compound, theory, remark, result
"In0.9375Al0.0625As0.8125Sb0.1875–AlAs0.5Sb0.5 heterointerface, (001) orientation, at the in-plane lattice constant of InP", ML-HSE06 with spin–orbit coupling, this method failed a lab check, electron barrier from In0.9375Al0.0625As0.8125Sb0.1875 into AlAs0.5Sb0.5 0.94 eV
"In0.9375Al0.0625As0.875Sb0.125–In0.125Al0.625Ga0.25Sb heterointerface, (001) orientation, at the in-plane lattice constant of InP", ML-HSE06 with spin–orbit coupling, this method failed a lab check, electron barrier from In0.9375Al0.0625As0.875Sb0.125 into In0.125Al0.625Ga0.25Sb 0.96 eV
"InAs–In0.9375Ga0.0625As0.75P0.25 heterointerface, (001) orientation, at the in-plane lattice constant of InP", ML-HSE06 with spin–orbit coupling, this method failed a lab check, electron barrier from InAs into In0.9375Ga0.0625As0.75P0.25 0.12 eV
"GaN–Mg0.0625Cd0.1875Zn0.75O heterointerface, (10−10) orientation, at the in-plane lattice constant of Al0.4375Ga0.5625N", ML-HSE06 with spin–orbit coupling, this method failed a lab check, electron barrier from GaN into Mg0.0625Cd0.1875Zn0.75O -0.73 eV